# Properties predicted by machine learning for possibly hypothetical materials (not simulated directly)

With an ML model of an optimally tuned hybrid with spin-orbit coupling, we obtain for trigonal BiI3LiSr2 (space group No. 152) a predicted band gap of 1.56 eV. Calculations on rhombohedral Ba4OZn (space group No. 166) with ML-HSE yield a predicted band gap of 0.00 eV. With ML-HSE, we obtain for monoclinic C10H4Br2N4Se4 (space group No. 14) a predicted band gap of 1.59 eV. With ML-HSE, we obtain for sphene (calcium titanosilicate) (space group No. 15) a predicted band gap of 4.66 eV. Calculations on CaAl2SnO6 (space group C2/c) with ML-HSE yield a predicted band gap of 4.91 eV. Calculations on Li4CaW3O12 (space group P2/c) with ML-HSE yield a predicted band gap of 5.28 eV. With ML-HSE, we obtain for rhombohedral BrHfS (space group No. 160) a predicted band gap of 0.08 eV. Calculations on orthorhombic H5OsY (space group No. 63) with ML-HSE yield a predicted band gap of 2.45 eV. Calculations on monoclinic O15Pa4Sb4Te5Tl4 (space group No. 12) with ML-HSE yield a predicted band gap of 0.73 eV. Calculations on YHg3P3 (space group P63/mmc) with ML-HSE yield a predicted band gap of 0.28 eV. With ML-HSE, we obtain for CsRb2SbBr6 (space group P21/c) a predicted band gap of 3.82 eV. With ML-DD-r²SCANH, we obtain for NaTlCl4 (space group P2/c) a predicted band gap of 4.52 eV. Calculations on monoclinic Ga4In2Mg4O24P4Sr (space group No. 12) with ML-HSE yield a predicted band gap of 5.00 eV. Calculations on tetragonal O4PoRa2 (space group No. 139) with ML-HSE yield a predicted band gap of 0.99 eV. With ML-DD-r²SCANH with spin-orbit coupling, we obtain for CsRbH2Se (space group R-3m) a predicted band gap of 5.42 eV. Calculations on LiWSbO6 (space group P-31c) with ML-HSE yield a predicted band gap of 3.95 eV.